Properties predicted by machine learning for known or invented materials.

Formula; Symmetry; Method; Hole mass [m_e]
Ga4Al2O9; P-3c1; ML-r²SCAN+rVV10; 2.86
MgPt2O4; No. 74; ML-r²SCAN+U; 1.08
NaUO3F; No. 11; ML-DFT-r2SCAN; 4.9
V2O4(SeO4); Pnma; ML-r²SCAN+rVV10; 4.5
Ag3(PF6)Br2; C2/m; ML-DFT-r2SCAN; 1.22
KLiS; No. 117; ML-r²SCAN+rVV10; 1.64
Na16MoW3O20; No. 2; ML-DFT-r2SCAN; 21.7
Zr2SiGeBr4N4; No. 14; ML-r²SCAN+rVV10; 2.39
KGd3MgHfO8; No. 113; ML-DFT-r2SCAN; 4.7
Tl4Zn24Co5Cu2S34; No. 7; ML-DFT-r2SCAN; 3.8
C2H5LiO2; No. 61; ML-r²SCAN+rVV10; 9.1
In2GeSe2; No. 156; ML-r²SCAN+rVV10; 0.41
K2CaV2O7; No. 2; ML-DFT-r2SCAN; 10.7
C12H44Cl6N6O4; P-1; ML-r²SCAN+rVV10; 10.4
Rb3ZrF7; No. 8; ML-DFT-r2SCAN; 28.1
Ga4As3Sb; P-43m; ML-DFT-r2SCAN; 0.33